| Formula | Functional | Remark | Result |
|---|---|---|---|
| P-3m1 SnS2(0001)/Fm-3m YN(100) heterostructure | ML-r2SCAN+rVV10 with HSE06 band edges | - | VBO (SnS2 − YN) -1.59 eV |
| La3Ba on amorphous HfSiO4 | ML-r2SCAN meta-GGA | a learned potential made the glass | work of separation with slabs frozen at the interface geometry 2.65 J m-2 |